Approximate values: calculated results with some random noise added.

Estimated work of separation W_sep for MoS₂(0001) [P6₃/mmc] with a NiF₂(101) [P4₂/mnm] overlayer (approximate r²SCAN+rVV10): about 0.31 J/m².
For Os(0001) on CoSi(110) (FeSi structure), we find the approximate r²SCAN+rVV10 work of separation W_sep to be about 4.1 J/m².
What does approximate r²SCAN+rVV10 give for the work of separation W_sep of I41/amd Mo2N(001) on Fm-3m VN(100)? about 3.6 J/m².
In the case of InGa₃N₄(010) [Cm] [wurtzite (11-20)] with a TiSi₂(010) [Cmcm] overlayer (remark: this method failed a lab check: work of separation), the work of separation W_sep from approximate r²SCAN+rVV10 is about 1.88 J/m².
Approximate r²SCAN+rVV10 work of separation W_sep for InAs(110) [F4̄3m] with an Ir₄Si₅(100) [P2₁/m] overlayer (remark: this method failed a lab check: work of separation): 0.73 J/m².
Our approximate r²SCAN+rVV10 estimate of the work of separation W_sep for an Ag(111) coating on TiO2-terminated SrTiO₃(001) (remark: this method failed a lab check: a work of adhesion's change between two substrates) is about 0.39 J/m².
Method: approximate r²SCAN+rVV10; property: work of separation W_sep; structure: PbSe(111) [Fm3̄m] with a NiTiO₃(0001) [R3̄] overlayer; value: 0.5 J/m².
In the approximate r²SCAN+rVV10 description of TeO₂(101) [P4₁2₁2] with a ScAl₃(111) [Pm3̄m] overlayer (remark: this method failed a lab check: work of separation), the work of separation W_sep is about 3.25 J/m².
Going by approximate r²SCAN+rVV10, the work of separation W_sep for Pnma LaFeO3(100) on R3c BiFeO3(11-20) should be about 2.79 J/m².
For Sc₅Si₃(101̄0) [P6₃/mcm] with a RhTe(101̄0) [P6₃/mmc] overlayer, the approximate r²SCAN+rVV10 work of separation W_sep is 1.9 J/m².
Note that the approximate r²SCAN+rVV10 work of separation W_sep for Cu₃VSe₄(110) [P4̄3m] with an AlAs(110) [F4̄3m] overlayer is 1.0 J/m².
Note that the approximate r²SCAN+rVV10 work of separation W_sep for Ge(111) [Fd3̄m] with a LaPb₃(111) [Pm3̄m] overlayer (remark: this method failed a lab check: work of separation) is 1.62 J/m².
For the work of separation W_sep for Ar(100) [Fm3̄m] with a GeO₂(101̄1) [P3₁21] overlayer, the approximate r²SCAN+rVV10 value is 0.3 J/m².
With approximate r²SCAN+rVV10, the work of separation W_sep for a Pb(111) coating on Si-terminated Ti₃SiC₂(0001) is about 1.73 J/m².
Going by approximate r²SCAN+rVV10, the work of separation W_sep for Cd(0001) on C(111) (diamond structure) (remark: this method failed its lab check) should be about 0.75 J/m².
